Machine-learning estimates, not calculations

[ML-r2SCAN+rVV10] B2 TbMg (100)/cubic LiBr (110) stack (remark: this method failed a lab check: work of separation): work per unit area to separate the interface into two free surfaces = 0.83 J/m²
[ML-r2SCAN+rVV10] cubic BaZrO₃ (100)/defect chalcopyrite ZnIn₂Te₄ (100) stack: work per unit area to separate the interface into two free surfaces = 0.39 J/m²
[ML-r2SCAN+rVV10] Ir(111) on ZnF2(100) (rutile structure) (remark: this method has passed no lab check, and failed one on pairs that react): reversible work per unit area to separate the interface into two free surfaces = 0.51 J/m²
[ML-r2SCAN+rVV10] cubic DyH₂ (111)/orthorhombic Mo₂C (101) stack: work per unit area to separate the interface into two free surfaces = 2.94 J/m²
[ML-r2SCAN+rVV10] zinc-blende BeTe (110)/trigonal GeO₂ (101̄0) stack: work per unit area to separate the interface into two free surfaces = 1.88 J/m²
[ML-r2SCAN+rVV10] Pm-3m CsPbCl3(110) on I-42d CuInS2(110): work per unit area to separate the interface into two free surfaces = 0.41 J/m²
[ML-r2SCAN+rVV10] orthorhombic Cu₂CdGeS₄ (010)/δ-ZnCl₂ (100) stack: work per unit area to separate the interface into two free surfaces = 0.68 J/m²
[ML-r2SCAN+rVV10] orthorhombic Cd₂GeAs₄ (001)/α-CdP₂ (100) stack: work per unit area to separate the interface into two free surfaces = 0.55 J/m²
[ML-r2SCAN+rVV10] bcc Cr (111)/cubic Nb₃Al₂C (100) stack: work per unit area to separate the interface into two free surfaces = 3.99 J/m²
[ML-r2SCAN+rVV10] trigonal Ag₂F (011̄1)/tetragonal Nb₃Si₂ (111) stack: work per unit area to separate the interface into two free surfaces = 2.61 J/m²
[ML-r2SCAN+rVV10] tetragonal TiGa₃ (001)/tetragonal ZrSiS (001) stack: work per unit area to separate the interface into two free surfaces = 1.28 J/m²
[ML-r2SCAN+rVV10] hexagonal Na₃Sb (101̄0)/TiO₂ (101) [P4₂/mnm] stack: work per unit area to separate the interface into two free surfaces = 0.82 J/m²